Approximate values from a learned model for known or invented materials (not first-principles results):

Calculations on triclinic Sn2GeOsS4 (P1, No. 1) with ML-r2SCAN and r2SCAN+rVV10 yield a static relative permittivity of 17.1.

Calculations on triclinic NbTeO5 (P1, No. 1) with ML-r2SCANh yield a static relative permittivity of 28.8.

With ML-r2SCAN+U and HSE06, we obtain for monoclinic GdAu3O6 (C2/m, No. 12) a static relative permittivity of 10.4.

Calculations on triclinic SrZr6TiN10 (P-1, No. 2) with ML-r2SCAN yield a static relative permittivity of 45.2.

With ML-r2SCAN and r2SCAN+rVV10, we obtain for Ga2SiTe5 (C2/m) a static relative permittivity of 12.4.

Calculations on orthorhombic ordered Cs1.5K0.5ReN3 (Cmc2_1, No. 36) with ML-r2SCAN yield a static relative permittivity of 9.3.

Calculations on monoclinic Y2W4O11 (C2/c, No. 15) with ML-r2SCANh yield a static relative permittivity of 16.9.

Calculations on orthorhombic HfPa2V2Pb3O14 (Ima2, No. 46) with ML-PBE0 yield a static relative permittivity of 44.2.

Calculations on CaGaTaO5 (C2/c) with ML-r2SCAN+U and HSE06 yield a static relative permittivity of 29.9.

With ML-r2SCAN+U and HSE06, we obtain for Mn2FeCd3O8 (R-3m) a static relative permittivity of 14.4.

Calculations on CaY2Te4 (Pnma) with ML-r2SCAN yield a static relative permittivity of 16.2.

With ML-r2SCAN+U and HSE06, we obtain for Ni(BF4)F (P-1) a static relative permittivity of 3.97.